Machine-learning estimates, not calculations

Formula, Method, Remark, Work of separation [J/m²]
orthorhombic Bi₂GeO₅ (100)/tetragonal ZnSiAs₂ (100), ML-estimated r2SCAN+rVV10, -, 0.81
I4/mcm Hf2Ge(112) on P63/mmc Pt2B(0001), ML-estimated r2SCAN+rVV10, -, 4
Pd(001) on Sr-ended SrVO3(001) (cubic perovskite structure), ML-estimated r2SCAN+rVV10, "this method has passed no lab check, and failed one on pairs that react", 1.46
monoclinic Te₂O₅ (100)/rhombohedral Ba₂PCl (0001), ML-estimated r2SCAN+rVV10, -, 1.17
orthorhombic ZnGeN₂ (010)/tetragonal BaO₂ (001), ML-estimated r2SCAN+rVV10, -, 1.34
delafossite PtCoO₂ (0001)/zinc-blende ZnTe (111)A, ML-estimated r2SCAN+rVV10, this method failed a lab check: work of separation, 2.57
I4/mmm ZrAl3(001) on Pm-3m CsCl(100), ML-estimated r2SCAN+rVV10, this method failed a lab check: work of separation, 0.53
tetragonal Sn (110)/delafossite CuCrO₂ (11̄02), ML-estimated r2SCAN+rVV10, this method failed a lab check: work of separation, 0.86
hexagonal WN (101̄0)/cubic InP (110), ML-estimated r2SCAN+rVV10, this method failed a lab check: work of separation, 0.59
rutile-structured ZnF₂ (110)–Na (110) interface, ML-estimated r2SCAN+rVV10, this method failed a lab check: a work of adhesion's change between two substrates, 1.5
cubic LaPb₃ (111)/tetragonal LaOF (101), ML-estimated r2SCAN+rVV10, this method failed a lab check: work of separation, 0.76
R-3m BaGeF6(01-12) on Fm-3m HfO2(110), ML-estimated r2SCAN+rVV10, -, 0.99
monoclinic Co₂Al₉ (001)/cubic ScSe (100), ML-estimated r2SCAN+rVV10, -, 1.6
CsCl-type HoHg (100)/tetragonal CuAu (001), ML-estimated r2SCAN+rVV10, -, 3.49
rhombohedral MoB₂ (101̄4)/orthorhombic HfTe₅ (010), ML-estimated r2SCAN+rVV10, -, 0.9
hexagonal Pd₂Si (101̄0)/orthorhombic Ni₃B (001), ML-estimated r2SCAN+rVV10, -, 3.84
cubic RbI (110)/orthorhombic Ba₂ZnBi₂ (110), ML-estimated r2SCAN+rVV10, -, 0.47
bcc K (111)/bcc W (110), ML-estimated r2SCAN+rVV10, -, 1.18
orthorhombic Nb₂C (201)/rhombohedral CrCl₃ (0001), ML-estimated r2SCAN+rVV10, this method failed a lab check: work of separation, 0.63
orthorhombic ZrPtGe (001)/hexagonal Tm (0001), ML-estimated r2SCAN+rVV10, -, 3.71
orthorhombic Ge₂ON₂ (110)/tetragonal Bi₂O₂Se (112), ML-estimated r2SCAN+rVV10, -, 1.1
rutile CoF₂ (100)/tetragonal MnF₂ (110), ML-estimated r2SCAN+rVV10, -, 0.83
hexagonal Pt₂B (0001)/Heusler Co₂MnGe (111), ML-estimated r2SCAN+rVV10, -, 4.16
C2/m TaAs2(10-1) on Pm-3n Mo3Si(100), ML-estimated r2SCAN+rVV10, -, 2.88